At the ML-r²SCAN with HSE06 band edges level, the AuCu/6H-SiC (0001) interface (remark: this method failed a lab check) shows an electron injection barrier of 1.36 eV.

According to ML-r²SCAN+U, Na2NiFeF7 [Imma] (at 300 K) has a lattice thermal conductivity κ_pure of isotopically pure material of 1.68 W/m-K.

According to ML-r²SCAN with HSE06's shift, amorphous lanthanum zirconium oxynitride (Zr/(La+Zr) = 0.39, N/(N+O) = 0.3) (remark: a learned potential made the glass; this method failed a lab check) has an estimated Tauc optical gap of 3.26 eV.

At the ML-HSE06 with spin–orbit coupling level, In0.125Ga0.875As0.125Sb0.875/In0.1875Al0.3125Ga0.5As0.125Sb0.875 on InP(001) (remark: this method failed a lab check) shows an E_v(first layer) - E_v(second layer) of 0.12 eV.

At the ML-r²SCAN level, BaSb2F8 [I-4] shows a static k value of 14.3.

According to ML-r²SCAN+rVV10, the (0001) surface plane of Cs₄MgSb₂ [R3̄m, #166] has a surface energy σ of 0.17 J/m^2.

According to ML-r²SCAN, the (010) surface plane of LiRhNi₂ [Cm, #8] has a surface energy σ of 1.83 J/m^2.

At the ML-r²SCAN level, the (001) surface of HI [P42/ncm] shows a surface energy σ of 0.04 J/m^2.

At the ML-r²SCAN and HSE06 level, Sr2BaIrO6 [P21/c] shows an electronic dielectric constant of 4.60.

At the ML-r²SCAN level, Zn2B2PtO7 [R3c] (remark: without LO-TO splitting) shows an ω_max(Γ) of 1259 cm^-1.

At the ML-r²SCAN level, Cs₂LuCd₂GaO₆ [Cmcm, #63] shows a B_0 of 72 GPa.

At the ML-r²SCAN+rVV10 with HSE06 band edges level, CaTiO₃ (100) covered by Tl (0001) shows an electron injection barrier of 0.19 eV.

According to ML-r²SCAN+rVV10 with HSE06 band edges, F-43m BeSe(110) on P63/mmc WSe2(0001) has an E_v(film) - E_v(substrate) of -1.33 eV.

According to ML-HSE06, Mn₃UO₈ [Immm, #71] has an E_f of -2.27 eV per atom.

At the ML-r²SCAN level, SmBiO₃ [R3̄, #148] shows a static k value of 23.6.

According to ML-r²SCAN+rVV10, Fm3̄m NaI (100) on top of F4̄3m GaSb (110) (remark: this method failed a lab check) has an ideal work of separation of 0.21 J/m^2.